compound	symmetry	theory	result
Tl2S2	P-62m	ML-r2SCAN+rVV10 and r2SCAN	largest effective e31 of a substrate-clamped film 0.41 C/m2
CaAu4Li4	I4/mmm	ML-r2SCAN	N(EF) including spin-orbit coupling 0.304 per eV per atom